formula; space group; functional; remark; ω_max(Γ) [cm^-1]
MgZnO2; P63/mmc; ML-r2SCAN meta-GGA; without LO-TO splitting; 614
Ga1 La1 O3; #221; ML-r2SCANh; without LO-TO splitting; 656
C7H12N2O2; #2; ML-r2SCAN meta-GGA; without LO-TO splitting; 3242
GaAlSb2; I-42d; ML-r2SCANh; without LO-TO splitting; 324
Co8 F48 Pt1 Re7; #148; ML-r2SCAN+U; without LO-TO splitting; 696
Sb1 Sn2 Te6 Tm1; #148; ML-r2SCAN meta-GGA; without LO-TO splitting; 164
Cr1 Nb21 O17; #123; ML-r2SCAN meta-GGA; without LO-TO splitting; 601
Hf2 N2 O1; #1; ML-r2SCANh; without LO-TO splitting; 801